Estimates, from a fitted model

Columns: ML-estimated Debye θ [kelvins]; ML-estimated formation enthalpy [eV/atom]; ML-estimated total thermal conductivity [W/(cm K)]; ML-estimated bulk modulus [GPa]; ML-estimated tensile modulus [gigapascals]
LaGa₂Rh₃ (P6/mmm) | 390 -0.82 0.230 149 198
Ni1.53Al1.47 | 490 -0.66 0.89 158 190
EuNb₂As₂ (I4/mmm) | 260 -0.88 0.099 77 120
Ba₅Tm₆Ag₃SbO₁₈ | 330 -2.97 0.0114 118 131
Mn3NiGa | 410 -0.20 0.110 108 172
MgHfPt2Sb2 | 260 -0.96 0.0240 132 143
Nb₁.₀₉Ru₀.₉₁ | 360 -0.22 0.156 245 219
NiGeAu | 240 -0.16 0.191 147 106
Na1.66Al0.98Si0.34Ga0.014 | 340 -0.13 0.0242 29.3 38.5
GdSnRh₂C | 250 -0.65 0.112 141 147
LuIr₁₃ | 360 -0.14 0.498 324 444
Ir₀.₈₁₉Rh₀.₀₉₁Se₂ | 240 -0.41 0.0394 115 119
Ru₀.₃₉Ni₀.₆₁ | 470 0.05 0.53 239 297
Sb₄Ag (I4₁/acd) | 170 0.03 0.103 49.6 47.0
Tl₃SbRh | 140 -0.19 0.069 48.0 49.1
PtCr₂ (P6₃/mmc) | 380 -0.15 0.141 218 260